amorphous Hf66Al34 oxynitride with 47% N was studied in ML-r2SCAN with HSE06's shift (remark: a learned potential made the glass; this method failed a lab check), where its estimated Tauc optical gap equals 3.53 eV. Within ML-r2SCAN+U and HSE06, MnFe2Te3O12 (Ccce) is found to have an εs of 15.8.